| Formula | Theory | Remark | Mass density (ρ) [g cm⁻³] |
|---|---|---|---|
| glassy Mo11In6Te49Sb34 | ML-r2SCAN+rVV10 | a learned potential made the glass | 5.92 |